Output of a DFT surrogate for real and hypothetical materials:

ML-HSE06 run on Co2MgGe2 (Fddd, No. 70) finished: predicted E_gap = 0.0 eV
ML-HSE06 run on Pd2AuAsSc4 (P2/m, No. 10) finished: predicted E_gap = 0.0 eV
ML-HSE06 run on HgMn2Ti8Se16 (Cm, No. 8) finished: predicted E_gap = 0.0 eV
ML-HSE06+D3 run on SnAl2BaSe6 (P1, No. 1) finished: predicted E_gap = 2.7 eV